Machine-learning estimates, not calculations

| crystal | space group | case | functional | remark | result |
|---|---|---|---|---|---|
| α-quartz SiO2 | P3221 | Na on Si's site next to a vacancy of O | surrogate HSE06 hybrid DFT | shallow levels aren't counted | transition level above valence band (-2/-3) 5.87 eV |
| monoclinic hafnia | - | Li–vacancy defect pair (Li_Hf–V_O) | surrogate HSE06 hybrid DFT | shallow levels aren't counted | transition level above valence band (-1/-2) 4.77 eV |
| 2H-aluminum nitride | - | Ta–vacancy defect pair (Ta_Al–V_N) | ML-predicted HSE06 hybrid DFT | shallow levels aren't counted | transition level above valence band (+1/0) 3.7 eV |
| α-aluminum oxide | - | Ge–Li defect pair (Ge_Al–Li_Al) | estimated HSE06 hybrid DFT | shallow levels aren't counted | transition level above valence band (+2/+1) 0.39 eV |